ML-hybrid DFT (HSE06) predicts that ZnNiCoF6 (space group P-31c) has a predicted band gap of 5.02 eV. ML-hybrid DFT (HSE06) predicts that Cu2BeBr5 (space group Cm) has a predicted band gap of 0.41 eV. ML-hybrid DFT (HSE06) predicts that CaIn2Ge2O8 (space group P-3) has a predicted band gap of 4.20 eV. ML-hybrid DFT (HSE06) gives LaAlSe3 (space group C2/m) a predicted band gap of 1.94 eV. ML-hybrid DFT (HSE06) predicts that CaAg2HfO4 (space group Pbcm) has a predicted band gap of 3.40 eV. ML-hybrid DFT (HSE06) gives P3H13C9N2O (space group Cm) a predicted band gap of 4.64 eV. ML-hybrid DFT (HSE06) gives Sc20Zn6Ga7Ru6 (space group P6/mmm) a predicted band gap of 0.00 eV. ML-hybrid DFT (HSE06) gives KRb2C9N9O12 (space group P-1) a predicted band gap of 2.84 eV. ML-HSE06+D3 gives Ag2InGaTe2Se2 (space group C2) a predicted band gap of 1.15 eV. ML-hybrid DFT (HSE06) predicts that Cs2Fr2TeS (space group P-6m2) has a predicted band gap of 2.30 eV. ML-DD-r2SCANH with spin-orbit coupling gives ordered Mg0.2Hg0.8S (space group P3m1) a predicted band gap of 0.83 eV. ML-hybrid DFT (HSE06) predicts that Bi5In2O12 (space group C2/m) has a predicted band gap of 0.00 eV. ML-hybrid DFT (HSE06) predicts that MgAl2Si2O8 (space group P-3) has a predicted band gap of 6.80 eV. ML-hybrid DFT (HSE06) gives Rb6PuO6 (space group R-3) a predicted band gap of 2.63 eV. ML-DD-RSH-CAM with spin-orbit coupling predicts that USnH6C5O8 (space group P21/c) has a predicted band gap of 5.45 eV. ML-hybrid DFT (HSE06) gives BaYAgTe3 (space group P21/m) a predicted band gap of 1.21 eV. ML-hybrid DFT (HSE06) predicts that Na2MoCl6 (space group R-3) has a predicted band gap of 1.33 eV. ML-hybrid DFT (HSE06) gives NaSbSe2 (space group C2/c) a predicted band gap of 1.01 eV. ML-hybrid DFT (HSE06) predicts that C14H10O4Sn (space group P-1) has a predicted band gap of 3.42 eV. ML-hybrid DFT (HSE06) gives Ti6Mn9Cr5Ni20S40 (space group P-1) a predicted band gap of 0.51 eV. an ML model of an optimally tuned hybrid gives ordered SiSe0.0625S1.9375 (space group P2/m) a predicted band gap of 4.00 eV. ML-DD-r2SCANH with spin-orbit coupling predicts that Na2Ga2GeSe3O3 (space group P-1) has a predicted band gap of 4.16 eV. ML-hybrid DFT (HSE06) gives Ba2CuZrS5 (space group Cmc21) a predicted band gap of 0.00 eV. ML-GW (G0W0 from r2SCAN) predicts that RbU4H4O5N2SF·H2O (space group P-1) has a predicted band gap of 1.78 eV.